Estimated by a model fitted to DFT

compound	theory	remark	work of separation [J/m²]
P-6m2 NbN(10-11) grown on Pm-3m Cu3Au(100)	estimated r2SCAN+rVV10	-	3.34
Pm-3m TaIr3(100) grown on I4/mcm CoSn2(110)	estimated r2SCAN+rVV10	-	3.37
C2/c LuNbO4(110) on Imm2 SrSi6N8(110)	estimated r2SCAN+rVV10	-	3.64
Pm-3n Mo3Ge(100) grown on Fm-3m RbF(100)	estimated r2SCAN+rVV10	this method failed a lab check: work of separation	0.76
Fm-3m HfN(100) on Pm-3m FeRh(100)	estimated r2SCAN+rVV10	-	3.01
V(110) on Zr-ended SrZrO3(010) (orthorhombic perovskite structure)	estimated r2SCAN+rVV10	this method failed a lab check: a work of adhesion's change between two substrates	2.1
P63/mmc V2AlC(0001) grown on P4/nmm HfSiS(001)	estimated r2SCAN+rVV10	-	2.87
P63/mmc C(0001) on I41md TaP(101)	estimated r2SCAN+rVV10	-	0.38